Properties predicted by machine learning for materials that may not exist (not calculations):

ML-DD-RSH-CAM with spin-orbit coupling run on Pt₂PbSrGe₈N₁₄ in P3 finished: estimated bandgap = 2.48 eV
ML-hybrid DFT (HSE06) run on Ag₃VGe₂Se₅S₄ in P1̄ finished: estimated bandgap = 1.28 eV
ML-hybrid DFT (HSE06) run on IrRhAc₂O₆ in C2/m finished: estimated bandgap = 1.69 eV
an ML model of an optimally tuned hybrid with spin-orbit coupling run on La₃O₄Cl in Cmcm finished: estimated bandgap = 6.09 eV
ML-hybrid DFT (HSE06) run on TiCr₄Te₈ in P3̄m1 finished: estimated bandgap = 0.00 eV
ML-hybrid DFT (HSE06) run on La2Hf2O5S2 in Ama2 finished: estimated bandgap = 3.75 eV
ML-hybrid DFT (HSE06) run on AgNb₂KS₂O₂F₄ in Ama2 finished: estimated bandgap = 2.48 eV
ML-hybrid DFT (HSE06) run on CsLiZrCl6 in P-31c finished: estimated bandgap = 5.21 eV
ML-hybrid DFT (HSE06) run on C₈H₁₅ClN₂O in P1̄ finished: estimated bandgap = 5.72 eV
ML-hybrid DFT (HSE06) run on Sr₆Mn₂BIr₃Au₃C₃ in Amm2 finished: estimated bandgap = 0.00 eV
ML-hybrid DFT (HSE06) run on Ac₂CeK₃S₆ in C2/m finished: estimated bandgap = 3.32 eV
ML-hybrid DFT (HSE06) run on TaOIBrCl in C2/m finished: estimated bandgap = 2.37 eV
ML-hybrid DFT (HSE06) run on CrGaSe₃ in Pbcn finished: estimated bandgap = 1.76 eV
ML-hybrid DFT (HSE06) run on Rb2Sn2SbP in P3m1 finished: estimated bandgap = 0.76 eV
ML-HSE06+D3 run on CaPb2Cd2O4(OH)Cl in R-3m finished: estimated bandgap = 2.99 eV
ML-DD-r2SCANH with spin-orbit coupling run on W₂InK₅O₁₀ in P2₁3 finished: estimated bandgap = 7.16 eV